Formula & Space group & System & Functional & Surface energy σ [J/m²] \\
\hline
cubic La₆AgMg & No. 200 & (210) face & ML-r²SCAN+rVV10 & 1.0 \\
tetragonal La₅SbS₄ & No. 139 & (105) face & ML-r²SCAN+rVV10 & 0.9 \\
rhombohedral Sb₃AsSe₆ & No. 160 & (10-17) face & ML-r²SCAN+rVV10 & 0.3 \\
tetragonal Tc₃As₈OsSe₄ & No. 87 & (310) face & ML-r2SCAN & 0.9 \\
orthorhombic SrC₂ & No. 71 & (011) face & ML-r2SCAN & 0.5 \\
monoclinic Na₂W₂O₇ & No. 12 & (11-1) face & ML-PBEsol & 0.3 \\
tetragonal LiYZn₉Ni₄Pd & No. 139 & (100) face & ML-r2SCAN & 1.4 \\
hexagonal Zr₃NbBe₂B₆ & No. 191 & (11-23) face & ML-r2SCAN & 3.1 \\
tetragonal Mg₃(SO₄)₂(TeO₄) & No. 141 & (101) face & ML-r2SCAN & 0.5 \\
tetragonal MgGaAlSiAs₄ & No. 113 & (100) face & ML-r2SCAN & 0.8 \\
orthorhombic Zr₅Pt₂Ru₃In₃Sn₂ & No. 44 & (010) face & ML-r2SCAN & 1.7 \\
Nb2Co & Fd-3m & (110) surface & ML-r2SCAN & 2.6 \\
tetragonal IrAu₇ & No. 139 & (001) face & ML-r2SCAN & 1.1 \\
triclinic Cs₄GeO₃(NH₂)₂ & No. 2 & (111) face & ML-r2SCAN & 0.2 \\
orthorhombic LaI₂Br & No. 63 & (041) face & ML-r²SCAN+rVV10 & 0.2 \\
Rb2HgPI6 & Fm-3m & (111) surface & ML-r²SCAN+rVV10 & 0.1 \\